Surrogate-model predictions

We ran ML-predicted HSE06 hybrid DFT on P_C-Br_C in diamond (carbon) (remark: shallow levels aren't counted) and found that its (1+/0) thermodynamic transition level above the valence band edge is 2.68 eV.
We ran ML-estimated HSE06 hybrid DFT on N_i-Sn_Ga in wurtzite gallium mononitride (P6_3mc) (remark: shallow levels aren't counted) and found that its (1+/0) thermodynamic transition level above the valence band edge is 1.79 eV.
When Si on Ca's site next to interstitial O in CaF2 (Fm-3m) is calculated with ML-estimated HSE06 hybrid DFT (remark: shallow levels aren't counted), the (2-/4-) thermodynamic transition level above the valence band edge is 9.29 eV.
When Na_i-Si_La in hexagonal lanthanum sesquioxide is calculated with ML-HSE06 hybrid DFT (remark: shallow levels aren't counted), the (2+/0) thermodynamic transition level above the valence band edge is 4.54 eV.
When Sc_Ga-Re_Ga in gallium(III) antimonide-I is calculated with ML-predicted HSE06 hybrid DFT (remark: shallow levels aren't counted), the (1+/0) thermodynamic transition level above the valence band edge is 0.28 eV.
When Sc_Al-Be_Al in α-aluminum(III) oxide is calculated with ML-HSE06 hybrid DFT (remark: shallow levels aren't counted), the (1+/0) thermodynamic transition level above the valence band edge is 0.92 eV.
We ran ML-estimated HSE06 hybrid DFT on a vacancy of O next to interstitial H in α-quartz SiO2 (P3221) (remark: shallow levels aren't counted) and found that its (1+/0) thermodynamic transition level above the valence band edge is 5.48 eV.
When Mn_Ti-Cu_Ti in anatase (titanium(IV) oxide) is calculated with ML-estimated HSE06 hybrid DFT (remark: shallow levels aren't counted), the (0/1-) thermodynamic transition level above the valence band edge is 1.38 eV.
We ran estimated HSE06 hybrid DFT on Sr_Sn-Ga_Sn in tetragonal rutile tin(IV) oxide (remark: shallow levels aren't counted) and found that its (2-/3-) thermodynamic transition level above the valence band edge is 2.06 eV.
We ran ML-HSE06 hybrid DFT on Sb_Si-O_N in beta-trisilicon tetranitride (P6_3/m) (remark: shallow levels aren't counted) and found that its (2-/4-) thermodynamic transition level above the valence band edge is 5.59 eV.
We ran estimated HSE06 hybrid DFT on Ti on Be's site next to interstitial Co in wurtzite BeO (P63mc) (remark: shallow levels aren't counted) and found that its (4+/3+) thermodynamic transition level above the valence band edge is 2.5 eV.
When Y_Al-N_O in rhombohedral lanthanum aluminium oxide is calculated with surrogate HSE06 hybrid DFT (remark: shallow levels aren't counted), the (0/1-) thermodynamic transition level above the valence band edge is 2.12 eV.
When the complex formed by a Ba atom occupying a B lattice site and a Zn atom occupying a B lattice site in cubic BN is calculated with estimated HSE06 hybrid DFT (remark: shallow levels aren't counted), the (0/1-) thermodynamic transition level above the valence band edge is 2.12 eV.
We ran surrogate HSE06 hybrid DFT on Li_In-Ca_In in c-diindium trioxide (remark: shallow levels aren't counted) and found that its (1+/0) thermodynamic transition level above the valence band edge is 0.71 eV.
We ran ML-HSE06 hybrid DFT on C on O's site next to S on O's site in HfO2 (Pca21) (remark: shallow levels aren't counted) and found that its (8+/6+) thermodynamic transition level above the valence band edge is 0.84 eV.
We ran ML-estimated HSE06 hybrid DFT on S_O-Al_Zr in monoclinic ordered Hf0.5Zr0.5O2 (Pc) (ordered alloy phase) (remark: shallow levels aren't counted) and found that its (3+/1+) thermodynamic transition level above the valence band edge is 2.11 eV.